Crystal & Symmetry & Case & Method & Remark & Result \\
\hline
Li2Ba2HfS5 & C2/m, No. 12 & (1 0 -1) slab & ML-r2SCAN & - & ionization potential 5.04 eV \\
Pd3Na2S2 & R-3m, No. 166 & - & ML-r2SCAN & - & plasma frequency 2.93 eV \\
Tl2CdSiS4 & I-42m, No. 121 & - & ML-r²SCAN+rVV10 & - & hole mass 0.68 m_e \\
C12H20O5 & C2, No. 5 & - & ML-r²SCAN+rVV10 & - & electron effective mass 6.5 m_e \\
La2Au2Zn3 & C2/m & - & ML-r2SCAN & - & resistivity at 300 K 55 μΩ cm \\
ZrIrZn & Cmcm & - & ML-r2SCAN & - & predicted band gap 0.00 eV \\
Mg-terminated aluminium diboride-type MgB2(0001)/Ni(111) interface & - & - & ML-r²SCAN+rVV10 & this method failed a lab check & work of separation 3.53 J/m² \\
amorphous SiO2/HfO2 with an oxide layer of 50% Ge and 50% Sc & - & - & ML-r2SCAN & a learned potential made the glass; this method failed a lab check; the HfO2 is largely crystalline & threshold shift -0.090 V \\
Hf3Cd3N & Fd-3m, No. 227 & - & ML-r2SCAN & - & predicted band gap 0.00 eV \\
Zr2YbScN & P63/mmc & - & ML-r2SCAN & - & resistivity at 300 K 60 μΩ cm \\
Ca2NiPoO6 & P21/c, No. 14 & - & ML-r²SCAN+U and HSE06 & - & static dielectric constant 15.0 \\
PbSe (lead(II) selenide) & Fm-3m, No. 225 & Cl_Se, in the growth that favours it most & ML-r²SCAN+rVV10 with HSE06 band edges & further charges may be stable & formation energy with Fermi level in mid gap -0.01 eV \\
KPSe2S & Immm, No. 71 & - & ML-HSE06 & - & predicted band gap 1.89 eV \\
Y5AlGe2 & I4/mcm, No. 140 & - & ML-r2SCAN & - & mean linear thermal expansion at 300 K 11.3 ppm/K \\
NiFe3O5F & P21, No. 4 & (1 0 -2) slab, from the bulk band edges & ML-HSE06 & - & ionization potential 7.08 eV \\
AgSb2TeS3 & R-3m, No. 166 & - & ML-r²SCAN+rVV10 & - & bulk modulus 49.1 GPa \\